## B₂CsNbO₆ (Pmn2₁), Ge substituting for B (Ge_B)
ML-r²SCAN with HSE06 band edges results
remark: further charges may be stable
transition level above valence band (+1/0): 3.42 eV